* orthorhombic Ag3AsS4(110) on top of rhombohedral Y6WO12(01-12), coincidence cell 2: ML-r2SCAN+rVV10 (remark: this method failed a lab check) work of separation 0.90 J/m²
* hexagonal VP(10-10) on top of hexagonal Tb(10-11): ML-r2SCAN+rVV10 (remark: this method failed a lab check) work of separation 3.13 J/m²
* cubic AgCl(100) on top of orthorhombic YCuS2(100): ML-r2SCAN+rVV10 (remark: this method failed a lab check) work of separation 0.80 J/m²
* P63/mmc Ti2InN(0001) on Pnma Sr2Ge(001): ML-r2SCAN+rVV10 (remark: this method failed a lab check) work of separation 1.83 J/m²
* hexagonal Ta2AlC(0001) on top of 2H delafossite AgAlO2(11-20): ML-r2SCAN+rVV10 (remark: this method failed a lab check) work of separation 3.27 J/m²
* Fm-3m Co2MnSi(110) on I4/mmm La2BiO2(103): ML-r2SCAN+rVV10 (remark: this method failed a lab check) work of separation 1.65 J/m²
* cubic PbTe(100) on top of rhombohedral PdCoO2(01-12): ML-r2SCAN+rVV10 (remark: this method failed a lab check) work of separation 0.90 J/m²
* spinel MgSc2S4(110) on top of cubic ZnSe(110): ML-r2SCAN+rVV10 (remark: this method failed a lab check) work of separation 0.60 J/m²
* hexagonal WC(10-10) on top of rhombohedral KTbS2(10-14): ML-r2SCAN+rVV10 (remark: this method failed a lab check) work of separation 0.94 J/m²
* body-centered cubic Mo(110) on top of monoclinic Ga4GeO8(001): ML-r2SCAN+rVV10 (remark: this method failed a lab check) work of separation 2.42 J/m²
* trigonal SiO2(10-10) on top of rhombohedral Sb2Te2Se(0001): ML-r2SCAN+rVV10 (remark: this method failed a lab check) work of separation 0.66 J/m²
* cubic SrPd2(100) on top of hexagonal Hf3Al3C5(0001): ML-r2SCAN+rVV10 (remark: this method failed a lab check) work of separation 2.69 J/m²
* R-3m Bi2Se3(0001) on I4/mmm MoSi2(001): ML-r2SCAN+rVV10 (remark: this method failed a lab check) work of separation 0.72 J/m²
* zircon-type ZrSiO4(100) on top of α-Li3N(10-10): ML-r2SCAN+rVV10 (remark: this method failed a lab check) work of separation 1.13 J/m²
* P42/mnm TaO2(110) on Cmc21 Sr2Nb2O7(010): ML-r2SCAN+rVV10 (remark: this method failed a lab check) work of separation 1.10 J/m²
* rhombohedral SrZrN2(10-14) on top of tetragonal SnO2(110): ML-r2SCAN+rVV10 (remark: this method failed a lab check) work of separation 1.35 J/m²